Estimated by a model fitted to DFT

lead (111) grown on calcium metaantimonate (101̄1) by surrogate r²SCAN+rVV10 (remark: this method failed a lab check: work of separation) => work of separation 0.9 J/m^2
phosphorus (010) grown on Si₃Ge (110) [diamond structure (100)] by surrogate r²SCAN+rVV10 => work of separation 0.8 J/m^2
PrCd (100) grown on titanium (101̄0) by surrogate r²SCAN+rVV10 => work of separation 2.67 J/m^2
copper monotelluride (001) grown on Y₆WO₁₂ (101̄1) by surrogate r²SCAN+rVV10 (remark: this method failed a lab check: work of separation) => work of separation 0.55 J/m^2
rhodium (001)–platinum silicide (210) (MnP type) interface by surrogate r²SCAN+rVV10 (remark: this method has passed no lab check, and failed one on pairs that react) => work of separation 4.01 J/m^2
scandium (0001)–W-terminated tungsten carbide (0001) (tungsten carbide type) interface by surrogate r²SCAN+rVV10 (remark: this method has passed no lab check, and failed one on pairs that react) => work of separation 4.1 J/m^2
indium bismuthide (001) grown on zinc diphosphide (001) by surrogate r²SCAN+rVV10 (remark: this method failed a lab check: work of separation) => work of separation 0.69 J/m^2
palladium diantimonide (110) grown on aluminum (110) by surrogate r²SCAN+rVV10 => work of separation 1.88 J/m^2